Predictions of a model fitted to DFT for possibly hypothetical materials (not first-principles results).

When Ac<sub>3</sub>RbCs<sub>2</sub>F<sub>12</sub> [P2<sub>1</sub>2<sub>1</sub>2, No. 18] is calculated with ML-r2SCAN, the energy of the next conduction band above the lowest one is 0.78 eV. We ran ML-r2SCAN on Au<sub>10</sub>InBa [Pmmm, No. 47] and found that its imaginary part of the interband dielectric function at 3 eV is 8.8. When the ZnCdSe (Zn content 18.75%)/ZnCdTe (Zn content 43.75%) heterojunction on a (001) GaSb substrate is calculated with ML-HSE06 + spin-orbit coupling, the estimated energy gap of Zn<sub>0.1875</sub>Cd<sub>0.8125</sub>Se is 1.44 eV. When Rh<sub>4</sub>VZr<sub>2</sub>P<sub>4</sub> [Pm, No. 6] is calculated with ML-r2SCAN, the bulk modulus is 190 GPa.